Approximate values from a learned model for real and hypothetical materials (not simulated directly):

ScRh5Si (P4/mmm) was studied in ML-r2SCAN, where its stiffness matrix element C13 equals 166 GPa. Ba2SnO3 (Immm) was studied in ML-r2SCAN, where its stiffness matrix element C13 equals 47 GPa. Ba21Mg3Ni8Ag4F4 (R3) was studied in ML-r2SCAN, where its stiffness matrix element C13 equals 16 GPa. Mg2PtSn3 (P-3, #147) was studied in ML-r2SCAN, where its stiffness matrix element C13 equals 47 GPa. Within ML-r2SCAN, NpMn6Ag3MoS14 (P4/mmm) is found to have a stiffness matrix element C13 of 54 GPa. ThBiTe (P4/nmm, #129) was studied in ML-r²SCAN+rVV10, where its stiffness matrix element C13 equals 49 GPa. Y2CdHfO6 (P21/c) was studied in ML-r²SCAN+U, where its stiffness matrix element C13 equals 107 GPa. Within ML-r2SCAN, Nd6Si8Sb4Pd5Pt10 (P3m1, #156) is found to have a stiffness matrix element C13 of 101 GPa. Within ML-r2SCAN, BaCa2Zn2In2 (I2_12_12_1, #24) is found to have a stiffness matrix element C13 of 19 GPa. NbSiPd5Pt6 (Pmn2_1, #31) was studied in ML-r2SCAN, where its stiffness matrix element C13 equals 182 GPa. Mn5Cr4W2O21 (Cmmm, #65) was studied in ML-r²SCAN+U, where its stiffness matrix element C13 equals 135 GPa. Ba5PdN (C2/c, #15) was studied in ML-r2SCAN, where its stiffness matrix element C13 equals 7 GPa.